Surrogate-model predictions

ML-r2SCAN+rVV10 predicts that a film of rhombohedral BaGeF₆(112̄0) on rhombohedral Bi₂Se₃(0001) has a work of separation of 0.17 J/m2.
ML-r2SCAN+rVV10 predicts that a film of Pu2C3-type Y₂C₃(100) on NaCl-type TbAs(100) has a work of separation of 1.55 J/m2.
ML-r2SCAN+rVV10 gives Fm-3m Fe3Si(100) on Fm-3m Pt(100) a work of separation of 6.47 J/m2.
ML-r2SCAN+rVV10 gives a film of TiSi₂(111) (Fddd) on cubic LuMg(100) a work of separation of 3.17 J/m2.
ML-r2SCAN+rVV10 gives a film of tetragonal Cs₂HgO₂(001) on cubic K₂SnCl₆(100) a work of separation of 0.23 J/m2.
ML-r2SCAN+rVV10 gives a film of hexagonal Hf₅Ge₃(101̄0) on cubic GaP(110) (remark: this method failed a lab check: work of separation) a work of separation of 2.66 J/m2.
ML-r2SCAN+rVV10 gives a Sn(100) coating on MgTiO₃(101̄4) (remark: this method failed a lab check: a work of adhesion's change between two substrates) a work of separation of 0.48 J/m2.
ML-r2SCAN+rVV10 predicts that an Ir(001) coating on CaMoO₄(001) (remark: this method failed a lab check: a work of adhesion's change between two substrates) has a work of separation of 1.18 J/m2.
ML-r2SCAN+rVV10 predicts that a film of cubic RuAl(110) on orthorhombic SrCaSn(001) (remark: this method failed a lab check: work of separation) has a work of separation of 1.96 J/m2.
ML-r2SCAN+rVV10 predicts that a film of CrB-type NiB(110) on tetragonal PbClF(001) (remark: this method failed a lab check: work of separation) has a work of separation of 0.73 J/m2.
ML-r2SCAN+rVV10 predicts that a Cu(111) coating on ReO₃(110) (remark: this method has passed no lab check, and failed one on pairs that react) has a work of separation of 0.88 J/m2.
ML-r2SCAN+rVV10 predicts that a film of cubic LaPd₃(111) on rhombohedral InF₃(0001) (remark: this method failed a lab check: work of separation) has a work of separation of 1.78 J/m2.
ML-r2SCAN+rVV10 gives a film of hexagonal Be(0001) on orthorhombic YSi(111) a work of separation of 2.18 J/m2.
ML-r2SCAN+rVV10 predicts that a film of NaCl-type InTe(111) on rhombohedral Ti₂O₃(0001) has a work of separation of 1.54 J/m2.
ML-r2SCAN+rVV10 gives a film of face-centered cubic Pd(110) on orthorhombic Rb₂ZnCl₄(010) (remark: this method failed a lab check: work of separation) a work of separation of 0.58 J/m2.
ML-r2SCAN+rVV10 gives a film of β-Co(100) on bct In(001) a work of separation of 2.38 J/m2.